Estimates, from a fitted model

Columns: ML-estimated Debye temperature θ_D [kelvin]; ML-estimated bulk modulus [gigapascals]; ML-estimated temperature of fusion [kelvins]; ML-estimated average volume per atom [Å³/atom]
tetragonal SrSiTa3 (#129): 227 100 1973 20.9
BaNi1.4Co0.6As2: 256 66 1406 20.1
Nd5Gd3O12: 373 130 2394 15.58
TlPb2IrO6: 236 110 1144 14.38
PdSnCu2: 250 130 1168 14.48
Pr5As2BrO10: 321 90 1795 16.42
YPd0.008Ag0.392Mg2: 302 48 1034 24.7
HfP0.9O1.1: 415 170 2067 14.02
NaNb2O2F7: 295 33 798 14.20
CaAg2GeSe4: 172 41 1084 24.6
cubic V0.94Ti0.06Fe1.1Sb (#216): 344 120 1502 16.15
BaNiSe2: 237 41 1449 24.4
SrMo0.9S0.1O4: 358 68 1739 14.42
Sm4Ge6Ir7: 292 160 2092 17.61
Hf11Ir4: 190 150 2133 19.83
LaV6Sn6: 386 120 1637 19.11